# A fitted model's guesses for real and hypothetical materials (not calculations)

We ran ML-r2SCAN on B2CGa2Ho (space group I4/mmm) (remark: 4f levels left out) and found that its estimated band gap is 0.00 eV.